Estimates, from a fitted model

For each compound: ML-estimated formation enthalpy [eV atom⁻¹]; ML-estimated highest optical mode frequency [wavenumbers]; ML-estimated thermal conductivity [W/(cm K)]; ML-estimated mean atomic volume [Å³]; ML-estimated Debye temperature θ_D [K]
LuBr₃ (lutetium(III) bromide) = -2.1, 209, 0.0148, 33.2, 136
H6 O13 Si2 Sr6 = -2.6, 2559, 0.0173, 12.52, 399
Be1 Na1 O6 Rh3 (Pna2₁) = -1.5, 761, 0.052, 10.09, 442
Ge5 Rh1 = -0.20, 271, 0.109, 17.67, 330
GdCo = -0.17, 196, 0.128, 20.1, 233
Dy6 N4 O31 Ru6 = -1.9, 1212, 0.0208, 12.25, 361
As3 Fe5 = -0.17, 293, 0.0348, 13.55, 312
Ag1 O5 Y3 = -3.2, 628, 0.0361, 14.77, 383
Bi7 Pd20 = -0.29, 184, 0.166, 16.89, 196
Al3 Bi1 Cl21 I1 Se4 = -1.0, 492, 0.0068, 29.5, 149
Br2 C6 Cd1 Hg3 N10 = 0.30, 2289, 0.0136, 18.35, 162
Al2 Ce6 Lu1 Mn2 = -0.24, 288, 0.0102, 26.3, 186
Eu5 H3 (I4/mcm) = -0.45, 475, 0.0173, 26.2, 180
Mn3N1.755O0.195 = -0.51, 643, 0.121, 10.67, 503
BaNb6O16 = -2.9, 930, 0.0178, 13.02, 423
Pnma GdCo₀.₉₇Ni₀.₀₃O₂.₉₆₈ = -2.6, 664, 0.051, 10.57, 457